Fe63Ta10Co10Si17 metallic glass; ML-r2SCAN (remark: a learned potential made the glass; the modulus is about 15% above a fully relaxed glass's); Young modulus: 161 GPa